Estimates from a network trained on simulations for materials that may not exist (not calculations):

Q: What does ML-r²SCAN give for Cu1 Ga2 Li1 O6 (space group P1)?
A: The clamped-ion dielectric permittivity ε(∞) is 7.24.

Task: estimate the ML-r²SCAN+rVV10 result for As1 Tc2 Ti1 (space group Fm3̄m).
Answer: heat of formation -0.49 eV/atom

Task: estimate the ML-r²SCAN result for crystalline Mo₃NbN₄ in contact with a-Al₂O₃ (remark: a learned potential made the glass; this method failed a lab check).
Answer: EWF 3.59 eV

Q: What does ML-r²SCAN give for the (110) face of Hf1 In1 Pt2 (space group Pnma)?
A: The workfunction is 4.41 eV.

Q: What does ML-HSE06 + SOC give for the Al₀.₅₆₂₅In₀.₄₃₇₅As–Al₀.₉₃₇₅In₀.₀₆₂₅As heterointerface (substrate: InP(001)) (remark: this method failed a lab check)?
A: The conduction-band offset (In₀.₀₆₂₅Al₀.₉₃₇₅As minus In₀.₄₃₇₅Al₀.₅₆₂₅As) is 0.06 eV.

Q: What does an ML model of the study of a defect (r²SCAN+rVV10, against HSE06's band edges) give for Mg on In's site in InP (space group F-43m) (remark: further charges may be stable)?
A: The defect formation energy for a midgap Fermi level, minimized over the allowed atomic chemical potentials is 0.47 eV.

Task: estimate the ML-HSE06 result for the N self-interstitial (Nᵢ) in H1 Hf1 N1 (space group Pnma) (remark: further charges may be stable).
Answer: ε(0/−1) − Ev 1.06 eV

Task: estimate the ML-HSE06 result for ordered ScMo₀.₅W₀.₅N₃ (space group P1̄).
Answer: estimated band gap Eg 2.12 eV